Rough figures, taken from calculations and perturbed at random

Compound & Space group & Case & Method & Result \\
\hline
monoclinic HfO2 & P21/c & substitutional F on the O sublattice next to Y at a Hf site & approximate HSE06 & energy gain upon F_O(+1) + Y_Hf(0) → F_O–Y_Hf(+1) 0.04 eV \\
α-Al2O3 & - & first-neighbour pair formed by the Ti_Al substitutional defect and a single H interstitial & approximate HSE06 & binding energy (positive if they attract) (between neutral defects) 2.41 eV \\